Estimates, from a fitted model

# ML-estimated atomic volume Ω [Å^3]; ML-estimated coefficient of thermal conductivity [W/m·K]
CsLi6B2O6F | 11.30, 1.58
Sr3Sb4 | 34.0, 1.00
MnTeSe2O8 [P-1, triclinic] | 14.02, 1.92
BaZr4As6O24 | 15.67, 3.23
AgLiAs2O6 [Fdd2, orthorhombic] | 12.34, 1.70
Sb2W0.5Mo0.5O6 | 14.17, 1.85
Ca0.2Pb0.8F2 | 16.16, 0.89
LaCu3Si | 16.91, 23.9